{"formula": "Sc3Ga", "sg": "Pm-3n, No. 223", "xc": "ML-DFT-r2SCAN", "interband part of Im ε(ω) at a photon energy of 3 eV": 9}
{"formula": "Sr3Al2HfO9", "sg": "P-3m1, No. 164", "xc": "ML-DFT-r2SCAN", "interband part of Im ε(ω) at a photon energy of 3 eV": 0.15}
{"formula": "Ti3Ga4Ge4", "sg": "Immm", "xc": "ML-DFT-r2SCAN", "interband part of Im ε(ω) at a photon energy of 3 eV": 23}
{"formula": "SrNiAl2", "sg": "R-3m, No. 166", "xc": "ML-DFT-r2SCAN", "interband part of Im ε(ω) at a photon energy of 3 eV": 8}
{"formula": "MoNbCu", "sg": "P4/nmm, No. 129", "xc": "ML-DFT-r2SCAN", "interband part of Im ε(ω) at a photon energy of 3 eV": 24}
{"formula": "Sr2CaGa5Au4", "sg": "R-3m, No. 166", "xc": "ML-DFT-r2SCAN", "interband part of Im ε(ω) at a photon energy of 3 eV": 8}
{"formula": "Zr8Ni10Pd3Rh3", "sg": "P4/mmm, No. 123", "xc": "ML-DFT-r2SCAN", "interband part of Im ε(ω) at a photon energy of 3 eV": 22}
{"formula": "Sc3Sn", "sg": "Cmcm, No. 63", "xc": "ML-DFT-r2SCAN", "interband part of Im ε(ω) at a photon energy of 3 eV": 11}
{"formula": "ordered YCu2Ga0.5Al1.5", "sg": "P-4m2, No. 115", "xc": "ML-DFT-r2SCAN", "interband part of Im ε(ω) at a photon energy of 3 eV": 10}
{"formula": "CuRh3Zn4", "sg": "P-4m2", "xc": "ML-DFT-r2SCAN", "interband part of Im ε(ω) at a photon energy of 3 eV": 10}
{"formula": "Al4In2Pd3", "sg": "P2_1/m, No. 11", "xc": "ML-DFT-r2SCAN", "interband part of Im ε(ω) at a photon energy of 3 eV": 14}
{"formula": "YB", "sg": "Pnma, No. 62", "xc": "ML-DFT-r2SCAN", "interband part of Im ε(ω) at a photon energy of 3 eV": 7.3}